At the ML-r²SCAN level, ScP4ZnPt2 (P4/mmm) shows a plasma frequency of 4.01 eV.
At the ML-HSE06 level, KBa4InIr2S12 (P-1) shows an electronic permittivity of 6.61.
At the ML-HSE06 level, RbPbIBr2 (P4/mbm) shows an estimated band gap of 2.31 eV.
At the ML-r²SCAN+D3 level, Te0.62As0.21Se0.1Si0.07 glass (remark: a learned potential made the glass) shows a formation energy of 0.06 eV/atom.
At the ML-r²SCAN+rVV10 level, Sc0.53Si0.37Ti0.1O1.73 glass (remark: a learned potential made the glass) shows a formation energy of -3.41 eV/atom.
According to ML-r²SCAN, the Li2BaSnS4 (100) surface (I-42m) has a surface energy of 0.43 J/m2.
At the ML-r²SCAN+rVV10 level, In(101) on a LaInO3(010) substrate (remark: this method failed a lab check) shows a work of separation of 1.86 J/m².
At the ML-r²SCAN level, BaSc2Pd9 (R-3m) shows a shear modulus of 36.8 GPa.
At the ML-r²SCAN level, HfNbO4 (P-1) (temperature: 300) shows a mean lattice thermal conductivity with one isotope of each element at 300 K by the Boltzmann equation in r2SCAN of 8.8 W/(m K).
According to ML-r²SCAN+rVV10 with HSE06 band edges, a TiTe2 contact to monolayer Sb2Te3 (remark: this method failed a lab check) has an electron barrier of 0.39 eV.
According to ML-r²SCAN, Nb8PdGa2Sb4 (I-42m) has a bulk modulus of 156 GPa.
According to ML-HSE06, Y3P2N5S2 (I4/mmm) has an estimated band gap of 2.52 eV.
At the ML-r²SCAN level, the a-HfO2–crystalline MoN interface (remark: a learned potential made the glass; this method failed a lab check) shows an effective work function of 4.12 eV.
At the ML-r²SCAN level, Ta2Zn2In2Co8C5 (Cmmm) shows an energy of formation of -0.03 eV/atom.
At the ML-r²SCAN+rVV10 with HSE06 band edges level, Pnma GdScO3(100) on Fm-3m LaN(100) (remark: 4f levels left out) shows a valence offset (film less substrate) of -2.99 eV.
According to ML-r²SCAN, FeC2 (P1) has a mean linear thermal expansion at 300 K of 5.7 ppm/K.